Wherever a method is named below, the value is a machine-learned estimate of what it would give, not a calculation or measurement. Some random noise has been added.

The estimated r²SCAN prediction for the segregation energy (minimum dopant energy over interface sites minus its energy within the semiconductor) of Se at a site normally held by Si where Nb3Ge (A15) meets Si (111) (remark: an idealized interface) is -2.04 eV.
The minimum segregation energy (interface minus semiconductor interior, at the most favourable site) obtained with estimated r²SCAN for the AuCu3/SiGe (001) interface with a substitutional Ga atom (remark: an idealized interface) is about -0.4 eV.
Note that the estimated r²SCAN dopant segregation energy (best interface site relative to the semiconductor interior, negative if the interface is preferred) for an interface between Sn and Si (110) containing an extra S atom between lattice sites (remark: an idealized interface) is about -2.40 eV.
[estimated r²SCAN] The dopant segregation energy (best interface site relative to the semiconductor interior, negative if the interface is preferred) for the P_Si substitutional defect at the interface of SiGe (110) with an overlayer of Mg (hcp) (remark: an idealized interface) is -1.2 eV.
As for substitutional C on the Ge site located at the Ge (001)/Ca boundary (remark: an idealized interface), the segregation energy (minimum dopant energy over interface sites minus its energy within the semiconductor) with estimated r²SCAN comes out at -1.3 eV.
According to estimated r²SCAN, the solute segregation energy (energy with the dopant at its preferred interface site less that with it in the semiconductor) for an interface between TaS2 (relaxed from COD 9007815) and Si (001) containing Ge at a site normally held by Si (remark: an idealized interface) equals 0.1 eV.
The bulk-to-interface segregation energy that estimated r²SCAN assigns to the Pd3B/Si (001) interface with an interstitial H atom (remark: an idealized interface) is about -1.3 eV.
Next is one F atom in an interstitial position at the interface that SiGe (001) forms with a-SiO1.22N0.52 (remark: an idealized interface; a learned potential made the glass), where estimated r²SCAN puts the segregation energy (minimum dopant energy over interface sites minus its energy within the semiconductor) at -1.22 eV.
For an interstitial Li atom at the interface between PtGe2 and Si (001) (remark: an idealized interface), the estimated r²SCAN best-site segregation energy is about -0.64 eV.
This section concerns interstitial C at the boundary between Si (110) and a film of Cd (remark: an idealized interface), whose interfacial segregation energy in estimated r²SCAN is -1.3 eV.
Checked the estimated r²SCAN energy of segregation (dopant at the optimal interface site minus dopant in the semiconductor) for Ni at an interstitial site at the plane of contact between Ti2Cu3 and Si (110) (remark: an idealized interface) and got -1.8 eV.
In the estimated r²SCAN description of the Zr interstitial located at the Si (111)/NiGa (CsCl type) boundary (remark: an idealized interface), the interface segregation energy (lowest-energy interface site minus semiconductor bulk site) is -2.8 eV.
As for one S atom in an interstitial position where Sn meets Ge (001) (remark: an idealized interface), the minimum segregation energy (interface minus semiconductor interior, at the most favourable site) with estimated r²SCAN comes out at -2.52 eV.
Property: bulk-to-interface segregation energy; system: an extra Au atom between lattice sites at an interface site in the Sb/Si (001) stack (remark: an idealized interface); estimated r²SCAN value: -2.53 eV.
